K$_2$MgGeO$_4$ (Pca2$_1$)
functional: ML-r²SCAN
hole effective mass along [001]: 9.6 m₀

In2Fe6Ge3C2 (Cmm2)
functional: ML-r²SCAN
energy by which FM order is favored over the best competing order: -44 meV per magnetic atom